{"formula": "HfN", "sg": "Fm-3m", "case": "neutral Hf vacancy, Hf-rich", "xc": "ML-r2SCAN", "energy of formation [eV]": 1.60}
{"formula": "BaBeS2", "sg": "Pnma", "case": "neutral S vacancy, S-rich", "xc": "ML-r2SCAN+rVV10", "energy of formation [eV]": 4.37}
{"formula": "Ir₁₉Al₁₇Si₂₅", "sg": "I-4m2", "case": "neutral missing iridium atom (v_Ir), iridium chemical potential at its upper limit", "xc": "ML-r2SCAN", "energy of formation [eV]": 0.29}
{"formula": "Y₃HfTiSb₄Rh₃", "sg": "P2/m", "case": "neutral missing titanium atom (v_Ti), titanium chemical potential at its upper limit", "xc": "ML-r2SCAN", "energy of formation [eV]": 1.43}
{"formula": "Mn3Rh", "sg": "Pm-3m", "case": "neutral Rh vacancy, Rh-rich", "xc": "ML-r2SCAN", "energy of formation [eV]": 2.70}
{"formula": "La₂Ag₅Zn₅", "sg": "Pmmm", "case": "neutral missing silver atom (v_Ag), silver chemical potential at its upper limit", "xc": "ML-r2SCAN", "energy of formation [eV]": 0.92}
{"formula": "Ac3LaPt3O12", "sg": "P-1", "case": "neutral O vacancy, O-rich", "xc": "ML-r2SCAN", "energy of formation [eV]": 2.39}
{"formula": "Al₈Sb₇N", "sg": "F-43m", "case": "neutral missing nitrogen atom (v_N), nitrogen chemical potential at its upper limit", "xc": "ML-r2SCAN", "energy of formation [eV]": 2.52}
{"formula": "C₈H₅Cl₂NO", "sg": "P2₁/c", "case": "neutral missing chlorine atom (v_Cl), chlorine chemical potential at its upper limit", "xc": "ML-r2SCAN", "energy of formation [eV]": 2.59}
{"formula": "TiAs₂ (titanium diarsenide)", "sg": "C2/m", "case": "neutral missing arsenic atom (v_As), arsenic chemical potential at its upper limit", "xc": "ML-r2SCAN", "energy of formation [eV]": 0.91}
{"formula": "PtGe₂O₆", "sg": "Pbcn", "case": "neutral missing germanium atom (v_Ge), germanium chemical potential at its upper limit", "xc": "ML-r2SCAN", "energy of formation [eV]": 9.62}
{"formula": "AgCrO2", "sg": "P21/m", "case": "neutral O vacancy, O-rich", "xc": "ML-r2SCAN", "energy of formation [eV]": 4.34}
{"formula": "Ni₄Sn₃Si", "sg": "P2₁/m", "case": "neutral missing tin atom (v_Sn), tin chemical potential at its upper limit", "xc": "ML-r2SCAN", "energy of formation [eV]": 1.62}
{"formula": "Zr3Ti2PoN6", "sg": "Pnma", "case": "neutral N vacancy, N-rich", "xc": "ML-r2SCAN", "energy of formation [eV]": 2.51}
{"formula": "Cu8SiS6", "sg": "Pmn21", "case": "neutral Si vacancy, Si-rich", "xc": "ML-r2SCAN+rVV10", "energy of formation [eV]": 3.24}
{"formula": "Ba₃Ca₂Ge₂N₆", "sg": "C2/c", "case": "neutral missing germanium atom (v_Ge), germanium chemical potential at its upper limit", "xc": "ML-r2SCAN", "energy of formation [eV]": 3.95}
{"formula": "VRu", "sg": "Cmmm", "case": "neutral missing vanadium atom (Va_V), vanadium chemical potential at its upper limit", "xc": "ML-r2SCAN", "energy of formation [eV]": 2.10}
{"formula": "BaCaSn₂O₆", "sg": "Pmn2₁", "case": "neutral missing oxygen atom (v_O), oxygen chemical potential at its upper limit", "xc": "ML-r2SCAN", "energy of formation [eV]": 4.53}
{"formula": "MoIr", "sg": "Pm-3m", "case": "neutral missing iridium atom (v_Ir), iridium chemical potential at its upper limit", "xc": "ML-r2SCAN", "energy of formation [eV]": 3.04}
{"formula": "BaPbCdF6", "sg": "P3m1", "case": "neutral Ba vacancy, Ba-rich", "xc": "ML-r2SCAN+U", "energy of formation [eV]": 11.99}
{"formula": "V3W5Cu2", "sg": "P21/m", "case": "neutral V vacancy, V-rich", "xc": "ML-r2SCAN", "energy of formation [eV]": 2.92}
{"formula": "Np2BN", "sg": "P4/mmm", "case": "neutral Np vacancy, Np-rich", "xc": "ML-r2SCAN", "energy of formation [eV]": 2.75}
{"formula": "Ca4P6N12S", "sg": "I-43m", "case": "neutral Ca vacancy, Ca-rich", "xc": "ML-r2SCAN", "energy of formation [eV]": 8.28}
{"formula": "Y₂TmMnFe₂Si₃", "sg": "P4/nmm", "case": "neutral missing silicon atom (v_Si), silicon chemical potential at its upper limit", "xc": "ML-r2SCAN", "energy of formation [eV]": 3.18}
{"formula": "Y₆BiS₅", "sg": "C2/m", "case": "neutral missing sulfur atom (v_S), sulfur chemical potential at its upper limit", "xc": "ML-r2SCAN", "energy of formation [eV]": 4.60}
{"formula": "I₂VO₆", "sg": "P4₂/mnm", "case": "neutral missing vanadium atom (Va_V), vanadium chemical potential at its upper limit", "xc": "ML-r2SCAN+U", "energy of formation [eV]": 7.72}
{"formula": "Fe₇Ru", "sg": "Immm", "case": "neutral missing iron atom (v_Fe), iron chemical potential at its upper limit", "xc": "ML-r2SCAN", "energy of formation [eV]": 1.89}
{"formula": "SbZn₃", "sg": "P4/mmm", "case": "neutral missing antimony atom (v_Sb), antimony chemical potential at its upper limit", "xc": "ML-r2SCAN", "energy of formation [eV]": 0.72}
{"formula": "Ga₂₄ZrSi₅O₄₈", "sg": "P2/m", "case": "neutral missing oxygen atom (v_O), oxygen chemical potential at its upper limit", "xc": "ML-HSE06", "energy of formation [eV]": 3.74}
{"formula": "ThZr₇CN₁₂", "sg": "R-3", "case": "neutral missing nitrogen atom (v_N), nitrogen chemical potential at its upper limit", "xc": "ML-r2SCAN", "energy of formation [eV]": 1.50}
{"formula": "AgZn₂InTe₄", "sg": "I-4", "case": "neutral missing silver atom (v_Ag), silver chemical potential at its upper limit", "xc": "ML-r2SCAN+rVV10", "energy of formation [eV]": 0.56}
{"formula": "CaBiO(BO₃)", "sg": "P4", "case": "neutral missing boron atom (v_B), boron chemical potential at its upper limit", "xc": "ML-r2SCAN", "energy of formation [eV]": 8.88}